Estimated by a model fitted to DFT

estimated r2SCAN+rVV10 gives WC(11-20) grown on Ba2Nb5O9(001) an interface separation energy of 2.02 J/m2.

estimated r2SCAN+rVV10 predicts that Y5Ge3(10-10) grown on PrMg2(110) has an interface separation energy of 2.18 J/m2.

estimated r2SCAN+rVV10 predicts that YRh2(110) grown on Cs2TeCl6(110) (remark: this method failed a lab check: work of separation) has an interface separation energy of 1.79 J/m2.

estimated r2SCAN+rVV10 predicts that TiC(100) grown on HoRh(111) has an interface separation energy of 2.69 J/m2.

estimated r2SCAN+rVV10 predicts that YZn(100) grown on PtS(001) (remark: this method failed a lab check: work of separation) has an interface separation energy of 3.84 J/m2.

estimated r2SCAN+rVV10 predicts that ScAl3(100) grown on AuSn(10-11) has an interface separation energy of 2.29 J/m2.

estimated r2SCAN+rVV10 gives P3121 IrGe4(10-11) on P63/mmc CuS(0001) an interface separation energy of 1.37 J/m2.

estimated r2SCAN+rVV10 gives NbB(010) grown on MnPt(110) an interface separation energy of 4.07 J/m2.

estimated r2SCAN+rVV10 gives HgI2(001) grown on hexagonal MoS2(0001) an interface separation energy of 0.21 J/m2.

estimated r2SCAN+rVV10 predicts that PtSe2(0001) grown on In(101) has an interface separation energy of 0.57 J/m2.

estimated r2SCAN+rVV10 predicts that Zr(10-11) grown on NbAs(103) has an interface separation energy of 4.08 J/m2.

estimated r2SCAN+rVV10 predicts that NaInS2(10-14) grown on ZnSb(100) has an interface separation energy of 0.3 J/m2.

estimated r2SCAN+rVV10 predicts that NiAl(110) grown on Pd3Sn(111) has an interface separation energy of 2.9 J/m2.

estimated r2SCAN+rVV10 predicts that Sr3BiN(110) grown on Cs2PtCl6(110) has an interface separation energy of 1.25 J/m2.

estimated r2SCAN+rVV10 gives NiAl(110) grown on YPt3(111) an interface separation energy of 3.39 J/m2.

estimated r2SCAN+rVV10 predicts that Rh(111) grown on Ti3InN(111) has an interface separation energy of 5.38 J/m2.

estimated r2SCAN+rVV10 gives W2C(101) grown on Ti2InN(10-10) an interface separation energy of 2.56 J/m2.

estimated r2SCAN+rVV10 gives ZrB2(10-11) grown on TaSi2(10-11) an interface separation energy of 3.52 J/m2.

estimated r2SCAN+rVV10 gives Im-3m Ta(110) on P42/mnm GeO2(100) (remark: this method failed a lab check: work of separation) an interface separation energy of 4.05 J/m2.

estimated r2SCAN+rVV10 predicts that Rh(111) grown on BeS(100) (remark: this method failed a lab check: work of separation) has an interface separation energy of 1.92 J/m2.

estimated r2SCAN+rVV10 gives HfSi(001) grown on Hf3Ge2(100) an interface separation energy of 4.67 J/m2.

estimated r2SCAN+rVV10 gives Cmcm ScGe(010) on Pnma SrTa2O6(001) (remark: this method failed a lab check: work of separation) an interface separation energy of 1.35 J/m2.

estimated r2SCAN+rVV10 predicts that ScSe(100) grown on PdAs2(100) has an interface separation energy of 1.77 J/m2.

estimated r2SCAN+rVV10 gives Pm-3m LaCd(100) on Cmce BaSiN2(010) (remark: this method failed a lab check: work of separation) an interface separation energy of 0.58 J/m2.

estimated r2SCAN+rVV10 predicts that PtP2(110) grown on PtAs2(110) has an interface separation energy of 3.83 J/m2.

estimated r2SCAN+rVV10 gives LaPb3(100) grown on t-HfO2(100) (remark: this method failed a lab check: work of separation) an interface separation energy of 1.19 J/m2.

estimated r2SCAN+rVV10 gives CdTe(110) grown on RbF(100) an interface separation energy of 0.24 J/m2.

estimated r2SCAN+rVV10 gives SrCO3(001) grown on WSe2(0001) an interface separation energy of 0.33 J/m2.

estimated r2SCAN+rVV10 gives Pd3Sn(100) grown on PtSn(10-10) an interface separation energy of 2.63 J/m2.

estimated r2SCAN+rVV10 gives Pm-3n W(110) on P21/m Zn3Mo2O9(001) (remark: this method failed a lab check: work of separation) an interface separation energy of 2.58 J/m2.

estimated r2SCAN+rVV10 predicts that AlP(110) grown on orthorhombic CsPbBr3(010) has an interface separation energy of 0.74 J/m2.

estimated r2SCAN+rVV10 predicts that Nb4O5(100) grown on LaH2(110) has an interface separation energy of 2.54 J/m2.